Output of a DFT surrogate for real and hypothetical materials (not simulated directly)

Calculations on BaLaAl3O7 in Cmm2 with ML-r2SCAN meta-GGA yield a hydrostatic piezoelectric strain coefficient (magnitude) of 1.17 pC/N.